Approximate values: calculated results with some random noise added.

The value we adopt for the approximate r2SCAN (Ansatz, on a learned potential's structure, coarse mesh) E_seg per defect of a Σ3(111) grain boundary in Mo with S for its tight atom is -2.87 eV.
Next is the 1L indium monoselenide/ruthenium(10-11) interface (remark: the sheet didn't stay whole), where approximate r2SCAN+rVV10 puts the work of adhesion W_adh for rigid separation at 3.28 J/m².
For the charge-state transition level (+1/0) referenced to the VBM for Ge on Si's site next to interstitial Ni in diamond cubic Si (Fd-3m) (remark: Ge_Si–Ni_i(+1) is lower with its parts further apart; Ge_Si–Ni_i(0) is lower with its parts further apart), the approximate HSE06 value is about 0.05 eV.
Question: For an oxygen divacancy in cuprite red copper oxide, what is the binding energy (energy released on pairing) for neutral pair from neutral constituents in approximate HSE06? Answer: -0.47 eV.
